# Surrogate-model predictions for possibly hypothetical materials

## NiGaAl2As4 (I-42m, no. 121)
ML-r2SCAN results
absolute spin polarisation at the Fermi level: 8.9 %

## Ga(BiF3)2(BiF6)2 (P2/c, no. 13)
ML-HSE06 results
refr. index: 1.71

## C8H20N2O10 (P2_1/c, no. 14)
ML-r²SCAN+rVV10 results
C13: 17 GPa

## La2H2I3Cl (P3m1)
ML-r²SCAN+rVV10 results
predicted Eg (direct): 3.49 eV